# A fitted model's guesses for real and hypothetical materials (not simulated directly)

With ML-r²SCAN, we obtain for the (101) face of tetragonal Mn$_2$CoGe$_2$O$_7$ in No. 113 an ionization energy of 4.9 eV.
Calculations on the (110) face of monoclinic HfZr$_2$Se$_2$N in No. 8 with ML-r²SCAN yield a meta-GGA (r2SCAN) adsorption energy for *H of -1.0 eV.
With ML-r²SCAN, we obtain for the (101) face of orthorhombic Ba$_2$Au$_3$As in No. 69 a surface energy per unit area of 0.6 J/m2.
With ML-r²SCAN, we obtain for rhombohedral Zr$_3$Sc$_4$Ti$_8$N$_6$ in No. 166 a heat of formation of -1.2 eV/atom.
With ML-HSE, we obtain for the (11$\bar{1}$) face of monoclinic SbN$_2$ in No. 15 (from the bulk band edges) an ionization energy of 5.2 eV.
With ML-r²SCAN, we obtain for Sr3PtO5 in Cmme a heat of formation of -2.3 eV/atom.
With ML-r2SCAN+rVV10 with HSE06 band edges, we obtain for F$\bar{4}$3m gallium arsenide (110) grown on Fm$\bar{3}$m thorium dioxide (111) a barrier height for holes going from GaAs to ThO$_2$ of 3.2 eV.
With ML-HSE06+SOC, we obtain for the gallium antimonide/CdS$_{0.875}$Se$_{0.125}$ heterojunction (substrate: AlP(001)) (remark: this method failed a lab check) a barrier height for electrons going from GaSb to CdS$_{0.875}$Se$_{0.125}$ of -0.5 eV.
Calculations on H migration by the interstitial mechanism in Mg2CoH6 in P63mc (path: the easiest) with ML-r2SCAN on a learned potential's paths yield a migration barrier of 0.4 eV.
Calculations on Zr8Si2Ge2SeS3 in Immm with ML-r²SCAN yield an estimated bandgap energy of 0.0 eV.
With an ML model of a dielectric-dependent hybrid+SOC, we obtain for the Sr$_{0.5}$Pb$_{0.5}$Ti$_{0.25}$Ge$_{0.75}$O$_3$/SrHf$_{0.25}$Ti$_{0.75}$O$_3$ heterojunction (substrate: GdScO$_3$(001)) (remark: this method failed a lab check) a barrier height for electrons going from Sr$_{0.5}$Pb$_{0.5}$Ti$_{0.25}$Ge$_{0.75}$O$_3$ to SrHf$_{0.25}$Ti$_{0.75}$O$_3$ of -0.1 eV.
With ML-r2SCAN+rVV10, we obtain for triclinic C$_{12}$H$_{21}$ClO$_3$Sn$_2$ in No. 2 a hole effective mass of 10 m₀.